Surrogate-model predictions

crystal; functional; remark; work of separation W_sep [J/m2]
Ag(111)/Mo3Ge(110) junction; ML-estimated r2SCAN+rVV10; -; 2.89
AgBr(100)/hexagonal BN(0001) junction; ML-estimated r2SCAN+rVV10; -; 0.36
Y3Ge4(001)/ilmenite-type CaSnO3(01-12) junction; ML-estimated r2SCAN+rVV10; this method failed a lab check: work of separation; 2.22
P3121 GeO2(10-10) on P-3m1 ZrSe2(0001); ML-estimated r2SCAN+rVV10; -; 0.76